Surrogate-model predictions

Al on the Hf sublattice as a nearest neighbour of Ag at a site normally held by Hf in polar orthorhombic HfO2 was studied in ML-predicted HSE06, where its binding energy for Ag_Hf(-3) + Al_Hf(-1) → Ag_Hf–Al_Hf(-4) equals -0.04 eV.